# Neural-network predictions

ML-r²SCAN+rVV10 run on bilayer ZrTe2 (remark: this method failed a lab check) finished: reversible work of separation per unit interface area = 0.323 J/m^2
ML-r2SCAN meta-GGA run on BeAl4S7 (Cc), neutral S vacancy, S-rich finished: E_form = 3.19 eV
ML-r2SCAN meta-GGA run on Eu4OF6 (P2_12_12_1) finished: electron effective mass m* = 0.53 m_0
ML-r²SCAN with hybrid band edges run on a-Y0.8Al0.2O1.5 gate dielectric on InAlAs2 (remark: a learned potential made the glass; this method failed a lab check) finished: barrier height for electrons going from InAlAs2 to Y0.8Al0.2O1.5 = 1.82 eV
ML-r2SCAN meta-GGA run on Th2PON (P3m1), 300 K finished: isotopically pure lattice thermal conductivity = 13.6 W/mK
ML-r²SCAN+D3 run on Ge41Te37Se22 glass (remark: a learned potential made the glass) finished: formation energy per atom = -0.02 eV/atom
ML-RPBE run on Pd3Si2Sb (Cmcm), (010) surface finished: work function = 4.52 eV
ML-r2SCAN meta-GGA run on a-Al2O3 with a TaCd metal gate (remark: a learned potential made the glass) finished: unrelaxed work of separation = 0.76 J/m^2
ML-r²SCAN+rVV10 run on C12K8F12I2N2 (P-1) finished: hole effective mass m_h* = 8.9 m_0
an ML model of a learned potential run on As24Se30S46 glass finished: volumetric mass density = 3.22 g/cm³
ML-r2SCAN meta-GGA run on Y5Ru3 (P63/mcm), neutral Y vacancy, Y-rich finished: E_form = 2.42 eV
ML-r²SCAN+rVV10 run on tantalum tetratelluride (001) (P4/mmm) finished: surface energy = 0.26 J/m^2
ML-r2SCAN meta-GGA run on a-HfSiO4 with a PtIn metal gate (remark: a learned potential made the glass) finished: unrelaxed work of separation = 0.46 J/m^2
ML-r2SCAN meta-GGA run on ZrRhGe (10-13) (P6_3/mmc) finished: work function = 3.86 eV
ML-r2SCAN meta-GGA run on amorphous SiO2/HfO2 gate stack with 75% Ra–25% Ti oxide dipole layer (remark: a learned potential made the glass; this method failed a lab check; the HfO2 is largely crystalline) finished: change in threshold voltage = -0.930 V
ML-r²SCAN+rVV10 run on Ag2CdGeS4 (I-4) (remark: without LO-TO splitting) finished: highest-frequency Γ mode without LO–TO splitting = 376 1/cm
ML-PBE0 run on Ca3BP3O12 (Ibca) finished: formation enthalpy = -2.85 eV/atom
ML-r2SCAN meta-GGA run on Cs2KTbF6 (P2_1/c) finished: high-frequency dielectric constant = 2.14
ML-r2SCAN meta-GGA run on CaSc4Ga2Si4Ir13 (P4/mbm) finished: formation enthalpy = -0.90 eV/atom
ML-r2SCAN meta-GGA run on Cu alloyed with Au (T = 850 K) finished: grain boundary segregation free energy = -0.32 eV
ML-r²SCAN+rVV10 run on bilayer InSiSe3 (remark: this method failed a lab check) finished: reversible work of separation per unit interface area = 0.251 J/m^2
ML-r²SCAN+rVV10 run on amorphous Pb61Ti39 oxide (remark: a learned potential made the glass) finished: Young's modulus E = 43.6 GPa
ML-r2SCAN meta-GGA run on BiMgSe (Pmn2_1) finished: estimated VBM–CBM gap = 0.00 eV
ML-r²SCAN with HSE06's shift run on Al0.56B0.37Si0.07O0.849N0.457 glass (remark: a learned potential made the glass; this method failed a lab check) finished: estimated Tauc gap = 5.18 eV
ML-r²SCAN+rVV10 run on TlIn15Cl48 (Cm), (001) surface finished: surface energy = 0.11 J/m^2
ML-HSE06 hybrid DFT run on BaTi7SiGeO19 (Pmmn), Cl_O defect (remark: further charges may be stable) finished: E(0/1+) - E_VBM = 3.78 eV
ML-r2SCAN meta-GGA run on Zn4Ga12Pd15Pt5 (10-1) (Cm) finished: H adsorption energy (r2SCAN) = -0.39 eV
ML-r²SCAN with HSE06 band edges run on Y3CuGeSe7 (P6_3), Al_Ge defect (remark: further charges may be stable) finished: E(1−/0) - E_VBM = 0.12 eV
ML-r²SCAN with HSE06 band edges run on HfMg2Ti3SbAs3O20 (P-1), Li_Mg defect, at the allowed chemical potentials that minimize its formation energy (remark: further charges may be stable) finished: E_form (E_F at midgap) = 0.58 eV
ML-r2SCAN meta-GGA run on CaMoO4 (Pbcn) finished: elastic shear modulus = 31.7 GPa
ML-HSE06 hybrid DFT run on CsRbPdBr2Cl4 (Pmma) finished: high-frequency dielectric constant = 3.90
ML-r²SCAN+rVV10 run on Ag3Sn(100) on top of cubic GeTe(100) (remark: this method failed a lab check) finished: work of separation (WoS) = 0.81 J/m^2